According to ML-r2SCAN+rVV10, Rb2GeSbS4I (P21) has a mean electron mass of 0.90 electron masses.